# Predictions of a model fitted to DFT for materials that may not exist (not first-principles results)

the indium arsenide/Al$_{0.4375}$In$_{0.5625}$P heterojunction, pseudomorphic on In$_{0.375}$Al$_{0.625}$As(001) was studied in ML-HSE06+SOC (remark: this method failed a lab check), where its ΔE$_{c}$ (In$_{0.5625}$Al$_{0.4375}$P relative to InAs) equals 0.87 eV.
the Ga$_{0.5}$Al$_{0.5}$P/In$_{0.5}$Al$_{0.5}$As$_{0.0625}$P$_{0.9375}$ heterojunction, pseudomorphic on AlAs$_{0.1875}$P$_{0.8125}$(110) was studied in ML-HSE06+SOC (remark: this method failed a lab check), where its ΔE$_{c}$ (In$_{0.5}$Al$_{0.5}$As$_{0.0625}$P$_{0.9375}$ relative to Al$_{0.5}$Ga$_{0.5}$P) equals -0.24 eV.
the In$_{0.3125}$Al$_{0.3125}$Ga$_{0.375}$As/Mg$_{0.6875}$Hg$_{0.3125}$Se heterojunction, pseudomorphic on GaAs(001) was studied in ML-HSE06+SOC (remark: this method failed a lab check), where its ΔE$_{c}$ (Hg$_{0.3125}$Mg$_{0.6875}$Se relative to In$_{0.3125}$Al$_{0.3125}$Ga$_{0.375}$As) equals -0.42 eV.
Within ML-HSE06+SOC, the In$_{0.125}$Al$_{0.4375}$Ga$_{0.4375}$Sb/Hg$_{0.1875}$Zn$_{0.8125}$S$_{0.375}$Se$_{0.625}$ heterojunction, pseudomorphic on InP(001) (remark: this method failed a lab check) is found to have a ΔE$_{c}$ (Hg$_{0.1875}$Zn$_{0.8125}$S$_{0.375}$Se$_{0.625}$ relative to In$_{0.125}$Al$_{0.4375}$Ga$_{0.4375}$Sb) of -0.66 eV.
the GaSb$_{0.0625}$As$_{0.9375}$/gallium arsenide heterojunction, pseudomorphic on GaAs(001) was studied in ML-HSE06+SOC (remark: this method failed a lab check), where its ΔE$_{c}$ (GaAs relative to GaAs$_{0.9375}$Sb$_{0.0625}$) equals 0.05 eV.
the indium phosphide/Cd$_{0.375}$Mg$_{0.625}$S$_{0.625}$Se$_{0.375}$ heterojunction, pseudomorphic on In$_{0.125}$Al$_{0.875}$As(001) was studied in ML-HSE06+SOC (remark: this method failed a lab check), where its ΔE$_{c}$ (Cd$_{0.375}$Mg$_{0.625}$S$_{0.625}$Se$_{0.375}$ relative to InP) equals 0.27 eV.
the Cd$_{0.625}$Zn$_{0.375}$S/In$_{0.25}$Al$_{0.5625}$Ga$_{0.1875}$As$_{0.625}$Sb$_{0.375}$ heterojunction, pseudomorphic on InP(110) was studied in ML-HSE06+SOC (remark: this method failed a lab check), where its ΔE$_{c}$ (In$_{0.25}$Al$_{0.5625}$Ga$_{0.1875}$As$_{0.625}$Sb$_{0.375}$ relative to Zn$_{0.375}$Cd$_{0.625}$S) equals 0.75 eV.
In0.125Al0.4375Ga0.4375As/ZnSe on In0.625Al0.375P(001) was studied in ML-HSE06+SOC (remark: this method failed a lab check), where its ΔE$_{c}$ (ZnSe relative to In$_{0.125}$Al$_{0.4375}$Ga$_{0.4375}$As) equals -0.16 eV.
In0.75Al0.25As0.875Sb0.125/In0.125Al0.75Ga0.125As0.5Sb0.5 on GaSb(110) was studied in ML-HSE06+SOC (remark: this method failed a lab check), where its ΔE$_{c}$ (In$_{0.125}$Al$_{0.75}$Ga$_{0.125}$As$_{0.5}$Sb$_{0.5}$ relative to In$_{0.75}$Al$_{0.25}$As$_{0.875}$Sb$_{0.125}$) equals 0.86 eV.
the Ga$_{0.875}$Al$_{0.125}$As/In$_{0.75}$Ga$_{0.25}$As$_{0.1875}$P$_{0.8125}$ heterojunction, pseudomorphic on InP(110) was studied in ML-HSE06+SOC (remark: this method failed a lab check), where its ΔE$_{c}$ (In$_{0.75}$Ga$_{0.25}$As$_{0.1875}$P$_{0.8125}$ relative to Al$_{0.125}$Ga$_{0.875}$As) equals 0.09 eV.
Zn0.1875Mg0.8125Se0.375Te0.625/InP on InP(001) was studied in ML-HSE06+SOC (remark: this method failed a lab check), where its ΔE$_{c}$ (InP relative to Zn$_{0.1875}$Mg$_{0.8125}$Se$_{0.375}$Te$_{0.625}$) equals -0.93 eV.
Within ML-HSE06+SOC, the Ga$_{0.375}$Al$_{0.625}$P/In$_{0.4375}$Ga$_{0.5625}$As$_{0.8125}$P$_{0.1875}$ heterojunction, pseudomorphic on GaP(001) (remark: this method failed a lab check) is found to have a ΔE$_{c}$ (In$_{0.4375}$Ga$_{0.5625}$As$_{0.8125}$P$_{0.1875}$ relative to Al$_{0.625}$Ga$_{0.375}$P) of -0.07 eV.
the Zn$_{0.4375}$Cd$_{0.5625}$Se$_{0.625}$Te$_{0.375}$/Ga$_{0.5}$Al$_{0.5}$Sb heterojunction, pseudomorphic on InAs(001) was studied in ML-HSE06+SOC (remark: this method failed a lab check), where its ΔE$_{c}$ (Al$_{0.5}$Ga$_{0.5}$Sb relative to Zn$_{0.4375}$Cd$_{0.5625}$Se$_{0.625}$Te$_{0.375}$) equals 0.76 eV.
Si0.3125Ge0.6875/In0.5Al0.5As0.125P0.875 on GaAs0.875P0.125(001) was studied in ML-HSE06+SOC (remark: this method failed a lab check), where its ΔE$_{c}$ (In$_{0.5}$Al$_{0.5}$As$_{0.125}$P$_{0.875}$ relative to Si$_{0.3125}$Ge$_{0.6875}$) equals 0.14 eV.
the AlP$_{0.25}$As$_{0.75}$/Al$_{0.625}$In$_{0.375}$As heterojunction, pseudomorphic on AlAs$_{0.75}$P$_{0.25}$(001) was studied in ML-HSE06+SOC (remark: this method failed a lab check), where its ΔE$_{c}$ (In$_{0.375}$Al$_{0.625}$As relative to AlAs$_{0.75}$P$_{0.25}$) equals 0.18 eV.
Si0.78125Ge0.21875/GaAs on In0.962Ga0.038P(110) was studied in ML-HSE06+SOC (remark: this method failed a lab check), where its ΔE$_{c}$ (GaAs relative to Si$_{0.78125}$Ge$_{0.21875}$) equals 0.10 eV.
Within ML-HSE06+SOC, the In$_{0.625}$Al$_{0.375}$As$_{0.875}$P$_{0.125}$/cadmium sulfide heterojunction, pseudomorphic on In$_{0.375}$Al$_{0.625}$As(001) (remark: this method failed a lab check) is found to have a ΔE$_{c}$ (CdS relative to In$_{0.625}$Al$_{0.375}$As$_{0.875}$P$_{0.125}$) of -0.44 eV.
In0.125Al0.1875Ga0.6875Sb/InAs on GaAs(001) was studied in ML-HSE06+SOC (remark: this method failed a lab check), where its ΔE$_{c}$ (InAs relative to In$_{0.125}$Al$_{0.1875}$Ga$_{0.6875}$Sb) equals -0.67 eV.
In0.625Ga0.375As/In0.625Ga0.375As0.0625P0.9375 on In0.625Al0.375As(110) was studied in ML-HSE06+SOC (remark: this method failed a lab check), where its ΔE$_{c}$ (In$_{0.625}$Ga$_{0.375}$As$_{0.0625}$P$_{0.9375}$ relative to In$_{0.625}$Ga$_{0.375}$As) equals 0.27 eV.
Within ML-HSE06+SOC, the In$_{0.375}$Ga$_{0.625}$As$_{0.6875}$Sb$_{0.3125}$/Ga$_{0.375}$Al$_{0.625}$Sb heterojunction, pseudomorphic on GaAs(110) (remark: this method failed a lab check) is found to have a ΔE$_{c}$ (Al$_{0.625}$Ga$_{0.375}$Sb relative to In$_{0.375}$Ga$_{0.625}$As$_{0.6875}$Sb$_{0.3125}$) of 0.12 eV.
Within ML-HSE06+SOC, the Ga$_{0.125}$In$_{0.875}$As/Al$_{0.3125}$In$_{0.6875}$As heterojunction, pseudomorphic on InP(001) (remark: this method failed a lab check) is found to have a ΔE$_{c}$ (In$_{0.6875}$Al$_{0.3125}$As relative to In$_{0.875}$Ga$_{0.125}$As) of 0.42 eV.
Within ML-HSE06+SOC, Zn0.1875Cd0.8125Se/Al0.0625Ga0.9375Sb on GaSb(001) (remark: this method failed a lab check) is found to have a ΔE$_{c}$ (Al$_{0.0625}$Ga$_{0.9375}$Sb relative to Zn$_{0.1875}$Cd$_{0.8125}$Se) of 0.61 eV.
Within ML-HSE06+SOC, In0.3125Ga0.6875P/GaP on GaAs0.5P0.5(001) (remark: this method failed a lab check) is found to have a ΔE$_{c}$ (GaP relative to In$_{0.3125}$Ga$_{0.6875}$P) of -0.20 eV.
Within ML-HSE06+SOC, In0.5Al0.5As/In0.9375Ga0.0625P on InP0.5625Sb0.4375(001) (remark: this method failed a lab check) is found to have a ΔE$_{c}$ (In$_{0.9375}$Ga$_{0.0625}$P relative to In$_{0.5}$Al$_{0.5}$As) of -0.17 eV.